| Crystal | Space group | Theory | r2SCAN electronic dielectric constant |
|---|---|---|---|
| ordered Sr0.5Ca0.5Hf0.5Ti0.5O3 | F-43m, No. 216 | ML-r2SCAN | 4.7 |